Properties predicted by machine learning (not first-principles results):

With ML-r2SCAN meta-GGA, we obtain for CdZn₃Zr₁₀O₂₄ (space group P2₁2₁2₁, No. 19) a static k value of 24.8.
Calculations on HfTe2Th (space group Immm) with ML-r2SCAN meta-GGA yield a shear modulus μ of 39.9 GPa.